Surrogate-model predictions

compound  functional  work of separation [J/m²]
cubic ZrRu(111) on hexagonal Mg(10-11)  ML-predicted r²SCAN+rVV10  3.2